Machine-learning estimates, not calculations

We ran ML-predicted r2SCAN+rVV10 on Fm-3m DyH2(110) on Fm-3m SrF2(111) (remark: this method failed a lab check: work of separation) and found that its work of separation is 0.5 J m⁻².